Estimates, from a fitted model

For each compound: ML-estimated lattice parameter a [angstroms]; ML-estimated volume per atom [Å³]
Ca4NbRu3O12 [R-3m]: 6.69 11.7
NiZnAsF [P4/nmm]: 3.944 13.8
CuCo2Sn [Fm-3m]: 5.830 13.1
Na6Mn2MoC4O16 [Fd-3]: 11.33 12.2
Ca0.87Sr0.13Fe1.91As2 [I4/mmm]: 3.928 17.7
CeFI [P4/nmm]: 4.064 27
GdZnIn [P6_3/mmc]: 4.962 23
ErCuSb2 [P4/nmm]: 4.224 22
NaCaTlVO3 [P-6m2]: 4.632 15.4
Cl3Cu3H6HoO6 [P-3m1]: 6.99 11.8
LuCuO3 [P6_3cm]: 6.70 12.0
Mn0.38Pb0.43Bi1.94P0.25Te4 [R-3m]: 4.412 32
TbZn4Ag [F-43m]: 7.01 17.6
SmAg2In2 [I4/mmm]: 4.484 23
Mn(BiO3)2 [P4_2/mnm]: 5.391 12.6
Sr3LiMg3B3O9F4 [R3m]: 7.95 11.6